| Formula | Symmetry | System | Functional | Result |
|---|---|---|---|---|
| orthorhombic Ba$_2$Se$_4$Si | Ama2 | temperature: 300 | ML-r2SCAN | lattice contribution to the thermal conductivity at 300 K (directional average, single isotope per element, r2SCAN + BTE) 0.5 W/m-K |
| triclinic Li$_{18}$O$_{19}$Ti$_2$Tm$_2$ | P$\bar{1}$ | 300 K | ML-r2SCAN | phonon thermal conductivity of the isotopically pure crystal 3.1 W/m-K |
| triclinic As$_4$Cd$_7$P$_{12}$PdSi$_8$ | P1 | temperature: 300 | ML-r2SCAN | lattice contribution to the thermal conductivity at 300 K (directional average, single isotope per element, r2SCAN + BTE) 5 W/m-K |
| orthorhombic ordered MgTe$_{0.5}$Se$_{0.5}$ | Pmc2$_1$ | temperature: 300 | ML-r²SCAN+rVV10 | lattice contribution to the thermal conductivity at 300 K (directional average, single isotope per element, r2SCAN + BTE) 10 W/m-K |
| rhombohedral BePoTeZn | R3m | temperature: 300 | ML-r²SCAN+rVV10 | lattice contribution to the thermal conductivity at 300 K (directional average, single isotope per element, r2SCAN + BTE) 22 W/m-K |
| FeSc2S4 | Fd-3m | - | ML-r2SCAN | lattice contribution to the thermal conductivity at 300 K (directional average, single isotope per element, r2SCAN + BTE) 8 W/m-K |
| monoclinic CuNb$_2$O$_8$Yb | P2/c | 300 K | ML-r2SCAN | phonon thermal conductivity of the isotopically pure crystal 4 W/m-K |
| Lu16Zr15SiO56 | Cm | at 300 K | ML-r2SCAN | phonon thermal conductivity of the isotopically pure crystal 5 W/m-K |